Estimates, from a fitted model

For each compound: ML-estimated volume per atom [Å³]; ML-estimated bulk modulus [GPa]; ML-estimated melting temperature T_m [K]; ML-estimated highest zone-center phonon frequency [THz]; ML-estimated modulus of rigidity [GPa]
Ba2Mn2CuAs2O2: 19.13 63 1529 11.5 40.6
CrCo4: 11.15 191 1597 8.14 104
TcGe4H6Pd4: 11.18 103 838 33.9 29.8
NaErAg4W4O16 [#88]: 13.63 82 1099 28.1 25.3
PTeF5: 17.28 13.5 412 25.6 8.3
ScSn4Os4: 18.65 163 1753 8.73 74
Cs3Pd7 [#65]: 23.9 54 1137 7.28 17.5
Ba3B6Pt8 [Fmmm]: 16.07 142 1831 19.8 64
Cr2Nb9Ge8: 16.06 179 1990 9.78 94
Sc3Rh5 [#55]: 15.68 170 1872 8.25 63
Ce3In2Pd2Pt: 23.5 82 1469 5.15 30.0
NbO4: 14.78 32.1 713 33.3 22.8
RbFeBr3: 29.7 17.4 789 6.72 7.7
Cu4KAs3O12: 12.63 57 1207 28.1 32.3
Al2BaRh: 23.2 50 1355 10.3 24.5
CuH8C4S0.96W0.04ClO: 10.67 13.8 437 97.4 7.6